Estimated by a model fitted to DFT

According to ML-estimated r²SCAN+rVV10, a film of Ti2O(10-10) on Be(0001) has a work of separation of 3.94 J/m².